Estimates for ideal, clean interfaces

1. Cmcm ScSi(111) on I4/mmm Y2BiO2(001): ML-estimated r2SCAN+rVV10 work of separation 1.83 J/m²